Estimated by a model fitted to DFT

Fm-3m Co(100) on Fd-3m TiW(110) [bcc (110)] | ML-predicted r2SCAN+rVV10 | work of separation (WoS) 5.67 J m⁻²
scandium monosulfide (100)/sodium telluride (111) interface | ML-predicted r2SCAN+rVV10 (remark: this method failed a lab check: work of separation) | work of separation (WoS) 0.24 J m⁻²
Pca21 HfO2(110) on R-3m RbLaS2(10-14) | ML-predicted r2SCAN+rVV10 | work of separation (WoS) 0.95 J m⁻²
iron platinum (001)/tungsten carbide (10-10) interface | ML-predicted r2SCAN+rVV10 | work of separation (WoS) 4.85 J m⁻²
pentaniobium trisilicide (100)/zirconium germanate (001) interface | ML-predicted r2SCAN+rVV10 (remark: this method failed a lab check: work of separation) | work of separation (WoS) 1.81 J m⁻²
cobalt (0001) in contact with matlockite-type bismuth oxychloride (001) | ML-predicted r2SCAN+rVV10 (remark: this method failed a lab check: a work of adhesion's change between two substrates) | interfacial cleavage energy 0.47 J m⁻²
tantalum nitride (11-20) [P-62m]/RbYS2 (10-14) interface | ML-predicted r2SCAN+rVV10 (remark: this method failed a lab check: work of separation) | work of separation (WoS) 0.78 J m⁻²
PrPt2 (111)/niobium diselenide (0001) interface | ML-predicted r2SCAN+rVV10 | work of separation (WoS) 1.78 J m⁻²